## monoclinic YScZnIn (space group P2/m, #10)
ML-r2SCAN meta-GGA results
DOS at E$_{F}$: 0.6 per eV per atom

## orthorhombic ordered TaSn$_{3}$Te$_{1.5}$Se$_{3.5}$ (space group Amm2, #38)
ML-HSE06 hybrid DFT results
estimated band gap with SOC: 0.3 eV

## trigonal La$_{3}$MgSc$_{3}$Pt$_{2}$S$_{14}$ (space group P31m, #157), at T = 300 K
ML-r2SCAN meta-GGA results
phonon frequency below which 50% of the heat is carried: 37 cm⁻¹

## Mn3Ti(PO4)4 (space group Cm)
ML-r2SCAN+U shifted to the HSE06 gap results
α at 589 nm (direct transitions only): 1 per μm

## NaCa2F5 (space group Cmcm)
ML-r2SCAN meta-GGA results
mean vibrational frequency: 242 cm⁻¹

## BaPdZn6 (space group P4/mmm)
ML-r2SCAN meta-GGA results
solar-weighted absorptance of an optically thick sample: 25 %

## Fd-3m Bi2Ir2O7(111) on R-3 ZnGeO3(0001)
ML-r2SCAN+rVV10 results
minimum interfacial distance: 2.0 angstrom

## orthorhombic MoHfZnO$_{6}$ (space group Pca2$_{1}$, #29)
ML-r2SCAN+U results
E(lowest non-FM order) − E(FM): -2 meV per magnetic atom